A fitted model's guesses for materials that may not exist

a-Te-Ge-Se (36 at.% Ge and 19 at.% Se, balance Te) was studied in ML-r2SCAN+D3 (remark: a learned potential made the glass), where its formation energy per atom equals -0.01 eV per atom. Within ML-r2SCAN, the a-Al2O3/largely disordered LaTc interface (remark: a learned potential made the glass) is found to have an unrelaxed work of separation of 3.35 J/m^2. amorphous As51La29Al20 oxide was studied in ML-r2SCAN (remark: a learned potential made the glass), where its formation energy per atom equals -2.69 eV per atom. Within ML-r2SCAN, BaLu2O4 (barium lutetium oxide) (Pnma) (at 300 kelvin) is found to have a lattice thermal conductivity without isotope scattering of 6.7 W/m·K.